Predictions of a model fitted to DFT for known or invented materials (not first-principles results)

Ag₇Cu₃Y₂Na₂₁O₂₇ (I4/mmm, no. 139) by ML-r2SCAN+U => shear modulus μ 38 GPa
Ni₇Ga₇AlSb (P4/mmm, no. 123) by ML-r2SCAN => shear modulus μ 39 GPa
AlIrYb (P6₃/mmc, no. 194) by ML-r2SCAN => shear modulus μ 36 GPa
Sn₁₆Be₁₅AgP₃₂ (P-4, no. 81) by ML-r2SCAN => shear modulus μ 45 GPa
LaYRu4Ga4 (P4/nmm) by ML-r2SCAN => shear modulus μ 48 GPa
Al₃Ru₄Zr (P4/mmm, no. 123) by ML-r2SCAN => shear modulus μ 104 GPa
La2RhCu (P21/m) by ML-r2SCAN => shear modulus μ 14 GPa
Zr₃CaN₄ (P3₁21, no. 152) by ML-r2SCAN+rVV10 => shear modulus μ 162 GPa